Surrogate-model predictions

Formula; System; Functional; Energy lowering upon pairing, S_Ge(+1) + Ni_i(0) → S_Ge–Ni_i(+1) [eV]
germanium; nearest-neighbour pair of S occupying one Ge site and an interstitial Ni atom; ML-predicted HSE06; 0.26